## junction between Si$_{0.625}$Ge$_{0.25}$Sn$_{0.125}$ and Ge$_{0.15625}$Si$_{0.84375}$ grown on GaAs(110)
ML-HSE06 + spin-orbit coupling results
remark: this method failed a lab check
VBM of Si$_{0.625}$Ge$_{0.25}$Sn$_{0.125}$ relative to Si$_{0.84375}$Ge$_{0.15625}$: 0.2 eV